CoF7Li2Sc (P-1, triclinic) by ML-r2SCAN+U and HSE06 → high-frequency dielectric constant 2.1
BaN2Ti (P4/nmm, tetragonal) by ML-HSE06 → high-frequency dielectric constant 6.8
PrBi2O4Br (P4/mmm) by ML-r²SCAN → high-frequency dielectric constant 5.5
ordered Cd0.75Zn0.25Se (I-42m, tetragonal) by ML-r²SCAN → clamped-ion permittivity ε∞ computed with the r2SCAN functional 6.5
AlTa3O9 (P21/m) by ML-r²SCAN → clamped-ion permittivity ε∞ computed with the r2SCAN functional 4.4
Ca2FeO7Si2 (C2/c, monoclinic) by ML-r²SCAN → high-frequency dielectric constant 3.2
MnSe4Y2 (Fd-3m, cubic) by ML-HSE06 → high-frequency dielectric constant 5.9
LaBi2O4Br (R3) by ML-HSE06 → high-frequency dielectric constant 5.0
At2K4Te (R-3m, rhombohedral) by ML-HSEsol → high-frequency dielectric constant 3.2
CdLi2O7Ta2 (I4/mmm, tetragonal) by ML-r²SCAN → high-frequency dielectric constant 4.6
Na2O37P12Sb2Sr2Zr2 (F-43m, cubic) by ML-r2SCAN and r2SCAN+rVV10 → high-frequency dielectric constant 2.8
AgBSe2 (I-42d, tetragonal) by ML-HSE06 → high-frequency dielectric constant 7.5
Al2BaTe4 (I422, tetragonal) by ML-r2SCAN and r2SCAN+rVV10 → high-frequency dielectric constant 6.3
B2Ga2H2O18P4Rb2 (P-1, triclinic) by ML-r²SCAN → clamped-ion permittivity ε∞ computed with the r2SCAN functional 2.6
Bi9O50Sc3Sn2Zr14 (I-43m, cubic) by ML-r²SCAN → clamped-ion permittivity ε∞ computed with the r2SCAN functional 5.4
Ge3O19Sb4Zn3 (Pnma, orthorhombic) by ML-r²SCAN → clamped-ion permittivity ε∞ computed with the r2SCAN functional 4.0